Machine-learning estimates, not calculations

Pd$_3$Sn(111) [Pm-3m] deposited on MoO$_2$(010) [P2$_1$/c]; ML-predicted r2SCAN+rVV10; interface separation energy: 1.19 J/m²
NaTmS$_2$(0001) [R-3m] deposited on CsPbF$_3$(110) [Pm-3m]; ML-predicted r2SCAN+rVV10; interface separation energy: 0.42 J/m²
Fd-3m YIr2(100) on P-3m1 Ta2C(0001); ML-predicted r2SCAN+rVV10; interface separation energy: 5 J/m²
V$_3$S(110) [I-42m] deposited on Nb$_2$B$_3$(111) [Cmcm]; ML-predicted r2SCAN+rVV10; interface separation energy: 3.98 J/m²
Mo(110) [Im-3m] deposited on RbSmSe$_2$(10-11) [R-3m]; ML-predicted r2SCAN+rVV10 (remark: this method failed a lab check: work of separation); interface separation energy: 1.2 J/m²
YB$_6$(110) [Pm-3m] deposited on Nb$_5$Te$_4$(100) [I4/m]; ML-predicted r2SCAN+rVV10; interface separation energy: 0.59 J/m²
TiAl$_3$(001) [I4/mmm] deposited on ScRh$_3$(100) [Pm-3m]; ML-predicted r2SCAN+rVV10; interface separation energy: 6.43 J/m²
OsAl$_2$(001) [I4/mmm] deposited on SiC$_2$N$_4$(100) [Pn-3m]; ML-predicted r2SCAN+rVV10; interface separation energy: 1.65 J/m²
Pmmn RuB2(100) on P-3m1 Co2AlSi2(01-11); ML-predicted r2SCAN+rVV10; interface separation energy: 3.4 J/m²
F-43m YPtSb(110) on P63/mmc MoTe2(0001); ML-predicted r2SCAN+rVV10; interface separation energy: 0.62 J/m²
TaSb$_2$(001) [C2/m] deposited on NbGa$_3$(101) [I4/mmm]; ML-predicted r2SCAN+rVV10; interface separation energy: 2.65 J/m²
P6222 TaGe2(0001) on Pm-3m TiTc(100); ML-predicted r2SCAN+rVV10; interface separation energy: 4.6 J/m²
KErS$_2$(10-14) [R-3m] deposited on LaOBr(001) [P4/nmm]; ML-predicted r2SCAN+rVV10; interface separation energy: 0.47 J/m²
Zr$_5$Si$_3$(10-10) [P6$_3$/mcm] deposited on AlTi$_4$N$_3$(0001) [P6$_3$/mmc]; ML-predicted r2SCAN+rVV10; interface separation energy: 4.48 J/m²
NaYS$_2$(0001) [R-3m] deposited on MoTe$_2$(0001) [P6$_3$/mmc]; ML-predicted r2SCAN+rVV10; interface separation energy: 0.27 J/m²
Pnma Co2Si(001) on F-43m GaSb(110); ML-predicted r2SCAN+rVV10 (remark: this method failed a lab check: work of separation); interface separation energy: 2.29 J/m²
Pm-3m TbHg(111) on P63mc BeO(0001)A; ML-predicted r2SCAN+rVV10 (remark: this method failed a lab check: work of separation); interface separation energy: 2.25 J/m²
Pm(0001) [P6$_3$/mmc] deposited on LaMg$_2$(110) [Fd-3m]; ML-predicted r2SCAN+rVV10; interface separation energy: 1.91 J/m²
Pm-3m TaIr3(111) on Fd-3m Si(110); ML-predicted r2SCAN+rVV10 (remark: this method failed a lab check: work of separation); interface separation energy: 4.09 J/m²
LaMg$_3$(100) [Fm-3m] deposited on Bi$_4$Se$_3$(0001) [R-3m]; ML-predicted r2SCAN+rVV10; interface separation energy: 2.43 J/m²
Fm-3m Al(100) on F-43m InSb(100); ML-predicted r2SCAN+rVV10 (remark: this method failed a lab check: work of separation); interface separation energy: 1.34 J/m²
Nb(100) [Im-3m] deposited on TaS$_3$(10-2) [P2$_1$/m]; ML-predicted r2SCAN+rVV10; interface separation energy: 3.42 J/m²
Ag$_2$F(01-11) [P-3m1] deposited on PbTiO$_3$(100) [P4mm]; ML-predicted r2SCAN+rVV10 (remark: this method failed a lab check: work of separation); interface separation energy: 1.23 J/m²
NaBr(100) [Fm-3m] deposited on BeTe(110) [F-43m]; ML-predicted r2SCAN+rVV10; interface separation energy: 0.17 J/m²
NiAs(10-10) [P6$_3$/mmc] deposited on Nb$_2$C(100) [Pnma]; ML-predicted r2SCAN+rVV10; interface separation energy: 3.6 J/m²
TmIn$_3$(100) [Pm-3m] deposited on TlSbTe$_2$(10-14) [R-3m]; ML-predicted r2SCAN+rVV10 (remark: this method failed a lab check: work of separation); interface separation energy: 1.34 J/m²
Pnma SrRuO3(010) on I41/a SrZnF4(001); ML-predicted r2SCAN+rVV10 (remark: this method failed a lab check: work of separation); interface separation energy: 1.39 J/m²
Pnma YAlO3(100) on F-43m BP(110); ML-predicted r2SCAN+rVV10; interface separation energy: 1.53 J/m²
F-43m InP(100) on I4/m Ba2CaWO6(001); ML-predicted r2SCAN+rVV10; interface separation energy: 1.3 J/m²
TiSi$_2$(010) [Cmcm] deposited on CaCl$_2$(100) [Pnnm]; ML-predicted r2SCAN+rVV10 (remark: this method failed a lab check: work of separation); interface separation energy: 0.62 J/m²
Mg$_3$Sb$_2$(0001) [P-3m1] deposited on GeO$_2$(101) [P4$_2$/mnm]; ML-predicted r2SCAN+rVV10; interface separation energy: 1.92 J/m²
MgI$_2$(01-11) [P-3m1] deposited on BaTe$_3$(001) [P-42$_1$m]; ML-predicted r2SCAN+rVV10; interface separation energy: 0.26 J/m²